## LaNbO$_{6}$Ti (P2$_{1}$2$_{1}$2$_{1}$, #19)
ML-DFT (r2SCAN) results
elastic constant (C11): 244 GPa

## In$_{4}$O$_{7}$Sr (C2/c, #15)
ML-r²SCAN + SOC results
conduction spin splitting coefficient α: 0.0000 eV Å

## Ag$_{3}$S$_{3}$Sc (R$\bar{3}$, #148)
ML-DFT (r2SCAN) results
vibrational free energy (1000 K): -471 meV/atom

## TiCrP (Pnma), (100) surface
ML-DFT (r2SCAN) results
tensile surface stress averaged over directions: 0.38 N/m